ML-estimated melting point of Fe2.397Mn0.588O3.6S0.4 at 300 K: 1510 kelvins

Lab notebook, p. 12: europium(III) iodide, ML-estimated melting temperature = 818 K

So the ML-estimated melting temperature T_m of La3Si is 1500 K.